Learned estimates of DFT results for possibly hypothetical materials.

crystal  space group  theory  εs
Ba3Ti2MoO9  C2/m  ML-r2SCAN+U and PBEsol+U  70
AgBe2BTe4  I-42m  ML-r2SCAN meta-GGA  9.4
orthorhombic B2 Na1 O6 Ta1  Pmn21, orthorhombic  ML-r2SCAN meta-GGA  13.4
tetragonal Ge1 Hg1 Te4 Tl2  I-42m, tetragonal  ML-r2SCAN and r2SCAN+rVV10  32.1
monoclinic Ge1 Nb2 O10 Sb1 Y1  Cc, monoclinic  ML-r2SCAN meta-GGA  29.3
monoclinic Nb1 O4 Sc1  C2/c, monoclinic  ML-r2SCAN meta-GGA  29.5
triclinic Ca1 Mg1 O7 P2  P-1, triclinic  ML-r2SCAN+U and HSE06  8.6
tetragonal C1 Li2 N2  I4/mmm, tetragonal  ML-r2SCAN meta-GGA  5.06
orthorhombic Cs2 F5 Hf1 K1 O1  Immm, orthorhombic  ML-r2SCAN meta-GGA  8.8
rhombohedral Ba1 K1 Nb1 O6 Ti1  R3m, rhombohedral  ML-r2SCAN meta-GGA  63.0
monoclinic Co1 F6 K3  P21/c, monoclinic  ML-r2SCAN+U and HSE06  6.9
triclinic Gd11 Nb3 O24  P1, triclinic  ML-r2SCAN meta-GGA  23.4
SrBe10Cd10N4O15  P63/mmc  ML-r2SCAN and HSE06  11.4
hexagonal K2 Mn1 Nb4 O13  P63, hexagonal  ML-r2SCAN and HSE06  33.1
monoclinic Am1 Cs4 O4  C2/m, monoclinic  ML-r2SCAN meta-GGA  12.1
tetragonal Fe4 Ge3 O20 Sb4 Ti1  P4212, tetragonal  ML-r2SCAN+U, with HSE06's ε∞  19.6
orthorhombic F8 Mn10 O13  Aea2, orthorhombic  ML-r2SCAN+U and HSE06  11.2
tetragonal Ca1 Fe1 O2  I-42d, tetragonal  ML-r2SCAN+U and HSE06  10.7
triclinic Ag4 O5 W1  P-1, triclinic  ML-r2SCAN meta-GGA  16.3
tetragonal Ca1 Mg1 O2  P4/nmm, tetragonal  ML-r2SCAN meta-GGA  17.2
orthorhombic Na1 Nb1 O3  Pccn, orthorhombic  ML-r2SCANh  71
orthorhombic In1 La1 S6 Sm2  P212121, orthorhombic  ML-r2SCAN and r2SCAN+rVV10  19.8
monoclinic O4 Y2  C2/m, monoclinic  ML-r2SCAN meta-GGA  11.5
orthorhombic Ba1 H6 Sr2  P2221, orthorhombic  ML-r2SCAN meta-GGA  11.2
cubic Ba4 Pt1 Se3  Pm-3m, cubic  ML-r2SCAN and r2SCAN+rVV10  15.0
monoclinic Bi1 In3 Se6  P21/m, monoclinic  ML-r2SCAN and r2SCAN+rVV10  42.0
monoclinic Ag1 O5 P1 Pb1  C2/c, monoclinic  ML-r2SCAN meta-GGA  15.0
tetragonal F2 Hg2 Mg1 O2  P4/mbm, tetragonal  ML-r2SCAN meta-GGA  11.5
Li2MgSiS4  I-42m  ML-r2SCAN and r2SCAN+rVV10  6.55
tetragonal Ag1 Al1 Hg2 S4  I-4, tetragonal  ML-r2SCAN meta-GGA  14.9
monoclinic Cu2 Hg1 S1 Si1 Te3  Cm, monoclinic  ML-r2SCAN+rVV10  16.8
monoclinic In1 O4 W1  P21/c, monoclinic  ML-r2SCAN+U and HSE06  33.1